These calculated values have been blurred a little, so none is exact

Calculations on an O–O defect pair (O$_{\mathrm{N}}$–O$_{\mathrm{N}}$) in gallium nitride (GaN) with approximate HSE06 yield a (2+/0) thermodynamic transition level above the valence band edge of 2.75 eV.
Calculations on a Ge–Li defect pair (Ge$_{\mathrm{Al}}$–Li$_{\mathrm{Al}}$) in aluminum nitride (AlN) with approximate HSE06 (remark: at or just beyond a band edge in HSE06) yield a (-/3-) thermodynamic transition level above the valence band edge of 5.55 eV.
With approximate HSE06, we obtain for a Be–Mg defect pair (Be$_{\mathrm{B}}$–Mg$_{\mathrm{B}}$) in c-boron nitride a (-/2-) thermodynamic transition level above the valence band edge of 1.92 eV.
Calculations on a C–N defect pair (C$_{\mathrm{Si}}$–N$_{\mathrm{C}}$) in 4H-silicon carbide (P6$_3$mc) with approximate HSE06 yield a (+/0) thermodynamic transition level above the valence band edge of 2.27 eV.
With approximate HSE06, we obtain for a Hf–H defect pair (Hf$_{\mathrm{Y}}$–H$_{\mathrm{i}}$) in cubic yttrium oxide (Ia$\bar{3}$) a (2+/0) thermodynamic transition level above the valence band edge of 2.61 eV.
With approximate HSE06, we obtain for F on O's site next to Sc on Zr's site in monoclinic ZrO2 (P21/c) a (+/0) thermodynamic transition level above the valence band edge of 0.19 eV.
With approximate HSE06, we obtain for a Zn–C defect pair (Zn$_{\mathrm{Si}}$–C$_{\mathrm{i}}$) in silicon (Si) (remark: Zn_Si–C_i(+1) can rearrange into a lower defect; Zn_Si–C_i(+1) has rearranged away from the named sites; the host may rearrange around Zn_Si–C_i(+1); Zn_Si–C_i(0) can rearrange into a lower defect; Zn_Si–C_i(0) has rearranged away from the named sites; the host may rearrange around Zn_Si–C_i(0); Zn_Si–C_i can rearrange into a lower defect) a (+/0) thermodynamic transition level above the valence band edge of -0.27 eV.
With approximate HSE06, we obtain for a N–Ta defect pair (N$_{\mathrm{O}}$–Ta$_{\mathrm{Hf}}$) in o-hafnium oxide (Pca2$_1$) a (4+/3+) thermodynamic transition level above the valence band edge of 1.65 eV.
Calculations on a H–H defect pair (H$_{\mathrm{i}}$–H$_{\mathrm{i}}$) in θ-alumina (C2/m) with approximate HSE06 yield a (0/2-) thermodynamic transition level above the valence band edge of 4.63 eV.
Calculations on a Ga–Mg defect pair (Ga$_{\mathrm{Hf}}$–Mg$_{\mathrm{Hf}}$) in HZO (HfZrO$_4$) (Pc) (an ordered alloy) with approximate HSE06 (remark: the host may rearrange around Ga_Hf–Mg_Hf(+2); the host may rearrange around Ga_Hf–Mg_Hf(+1)) yield a (2+/+) thermodynamic transition level above the valence band edge of 0.66 eV.
With approximate HSE06, we obtain for a magnesium divacancy (V$_{\mathrm{Mg}}$–V$_{\mathrm{Mg}}$) in magnesium oxide (MgO) (remark: v_Mg–v_Mg(0) can rearrange into a lower defect; the host may rearrange around v_Mg–v_Mg(0)) a (0/2-) thermodynamic transition level above the valence band edge of 1.16 eV.
Calculations on a vacancy–F defect pair (V$_{\mathrm{In}}$–F$_{\mathrm{i}}$) in bixbyite indium oxide with approximate HSE06 (remark: v_In–F_i(-2) can rearrange into a lower defect; the host may rearrange around v_In–F_i(-2); v_In–F_i(-4) may not be converged; v_In–F_i can rearrange into a lower defect; at or just beyond a band edge in HSE06) yield a (2-/4-) thermodynamic transition level above the valence band edge of 2.21 eV.
With approximate HSE06, we obtain for a Mg–S defect pair (Mg$_{\mathrm{Si}}$–S$_{\mathrm{O}}$) in α-quartz silica a (2+/0) thermodynamic transition level above the valence band edge of 2.16 eV.